Throughout this document, values are a machine-learned model's estimates of what the named functional would produce, not calculations or measurements. Some random noise has been added.

For Cu(111) on paratellurite-type TeO2(101) with an amount of F equivalent to 0.19 ML trapped beneath the film (remark: this method failed a lab check: a work of adhesion's change between two substrates), the film-substrate work of separation (including relaxation, with the impurity remaining on the surface where it is more stable) at the surrogate r2SCAN+rVV10 level of theory is 0.8 J/m².
Surrogate r2SCAN puts the relaxed work of separation (impurity left on the energetically preferred surface) for the Ga(010)/fluorite-type NiSi2(110) interface with 7.8e14 Si atoms per square centimetre (remark: not checked against measurements) at about 1.64 J/m2.
For the relaxed adhesion energy (work per area to split the interface, minimized over which surface keeps the impurity) for the Cu(001)/CoSi(110) (FeSi structure) boundary decorated with 1/3 ML of Si (remark: not checked against measurements), the surrogate r2SCAN value is 2.9 J/m².
Within surrogate r2SCAN, the work of separation (relaxed, with the impurity staying on whichever surface gives the lower energy) for the Cu(001)/CoSi(110) (FeSi structure) interface with 7.4 C atoms per square nanometre (remark: not checked against measurements) comes to 1.7 J/m2.
The surrogate r2SCAN+rVV10 result for the relaxed film-substrate work of separation of Pd(111) bonded to PtCoO2(01-12) (delafossite structure) with S at a dose of 8.7e14 cm^-2 in between (remark: this method has passed no lab check, and failed one on pairs that react) is 1.52 J/m².
Result for the V(110)/K-ended KMgF3(001) (cubic perovskite structure) boundary decorated with a sheet density of 3.2e14 S atoms per cm² (remark: not checked against measurements), surrogate r2SCAN level, relaxed adhesion energy (work per area to split the interface, minimized over which surface keeps the impurity): about 0.06 J/m².
We consider the Cr(110)/LiCl(001) (rock salt structure) stack with 7.8 Zr atoms per square nanometre between the layers (remark: not checked against measurements), for which the surrogate r2SCAN work of separation (relaxed separated slabs minus the joined interface, per unit area, with the impurity on its preferred side) is about 0.48 J/m2.
Evaluating the relaxed work of separation (cost per unit area of detaching the film, with the impurity on the more favourable face) for an overlayer of Cr(110) on Pb-ended tetragonal perovskite-type PbTiO3(100) with H at a dose of 1.3e15 cm^-2 at the buried interface (remark: not checked against measurements) with surrogate r2SCAN gives 0.2 J/m².
For a layer of Os(0001) on a substrate of Pt-ended delafossite-type PtCoO2(0001) with 10.4 atoms/nm² of N sandwiched between them (remark: this method has passed no lab check, and failed one on pairs that react), the film-substrate work of separation (including relaxation, with the impurity remaining on the surface where it is more stable) expected from surrogate r2SCAN+rVV10 is 4.07 J/m2.
In surrogate r2SCAN, the relaxed work of separation associated with AgMg(110) on Si-ended Ti3SiC2(0001) (312 MAX structure) with 7.8 Mg atoms per square nanometre where the two meet (remark: not checked against measurements) is about 1.18 J/m².
Surrogate r2SCAN+rVV10 puts the relaxed work of separation (impurity left on the energetically preferred surface) for the Ru(0001)/rutile-type SnO2(110) interface with 1.2e15 H atoms per square centimetre (remark: this method failed a lab check: a work of adhesion's change between two substrates) at 1.20 J/m2.
As for SrO-ended SrTiO3(001) (cubic perovskite structure) covered first with B at a coverage of 1/2 ML and then with Ni(001) (remark: this method failed a lab check: a work of adhesion's change between two substrates), the work of separation with surrogate r2SCAN+rVV10 comes out at about 2.4 J/m2.
The predicted interfacial work of separation (both surfaces relaxed, impurity retained by the one that binds it more strongly) for baddeleyite-type ZrO2(001) coated with Bi(0001), with N at a dose of 1.2e15 cm^-2 at the boundary (remark: not checked against measurements), using surrogate r2SCAN, is 0.1 J/m².
Within the surrogate r2SCAN+rVV10 approximation, the impurity-modified work of separation for the Cd(0001)/Al-ended Ti2AlN(0001) (211 MAX structure) interface after the addition of B impurities at 9.3e14 cm⁻² (remark: this method has passed no lab check, and failed one on pairs that react) takes the value 0.45 J/m².
[surrogate r2SCAN+rVV10] The work of separation (relaxed separated slabs minus the joined interface, per unit area, with the impurity on its preferred side) for the Os(0001)/caesium chloride-type RuSi(110) interface with F at 7.2 atoms per nm² (remark: this method has passed no lab check, and failed one on pairs that react) is about 0.9 J/m2.
This section concerns Pt(001) on rock salt-type MgO(110) with B at a coverage of 2/3 ML trapped beneath the film (remark: not checked against measurements), whose work of adhesion (energy per area to part the interface into relaxed surfaces, leaving the impurity where the energy is lower) in surrogate r2SCAN is 2.33 J/m2.
Evaluating the work of separation (relaxed separated slabs minus the joined interface, per unit area, with the impurity on its preferred side) for MnP-type PdSi(011) covered first with 12.8 atoms/nm² of C and then with La(111) (remark: this method has passed no lab check, and failed one on pairs that react) with surrogate r2SCAN+rVV10 gives 1.5 J/m².
Surrogate r2SCAN puts the impurity-modified work of separation for the Rh(111)/β-gallia-type Ga2O3(100) boundary decorated with 8.5 N atoms per square nanometre (remark: not checked against measurements) at 0.34 J/m².
